1. Lu4MgPbS4Se4 (space group Cc): ML-DD-r²SCANH with spin-orbit coupling estimated band gap 2.7 eV
2. PbCoRuO6 (lead cobalt ruthenium oxide) (space group P312): ML-hybrid DFT (HSE06) estimated band gap 1.0 eV
3. Sr2YCrO5 (strontium yttrium chromium oxide) (space group P-3m1): ML-hybrid DFT (HSE06) estimated band gap 4.1 eV
4. CoCrGeO9Sc3 (space group P-1): ML-hybrid DFT (HSE06) estimated band gap 3.9 eV
5. S5SeY6 (space group C2/m): ML-HSE06 with spin-orbit coupling estimated band gap 0.0 eV
6. Ba2In7Bi4Se5 (space group P1): ML-hybrid DFT (HSE06) estimated band gap 0.0 eV
7. In2S2Se2Sr (space group R-3m): ML-hybrid DFT (HSE06) estimated band gap 2.0 eV
8. Ni3Co3S8 (nickel cobalt sulfide) (space group R-3m): ML-hybrid DFT (HSE06) estimated band gap 0.0 eV
9. NaTlZrF6 (sodium thallium zirconium fluoride) (space group P-31c): ML-hybrid DFT (HSE06) estimated band gap 6.4 eV
10. SrNdAlGeO6 (space group P21/m): ML-hybrid DFT (HSE06) (remark: 4f levels left out) estimated band gap 5.4 eV
11. C2NO2Y6 (space group P-3m1): ML-hybrid DFT (HSE06) estimated band gap 0.0 eV
12. Ag2GeHgO2Te2 (space group P-1): ML-QSGW estimated band gap 1.3 eV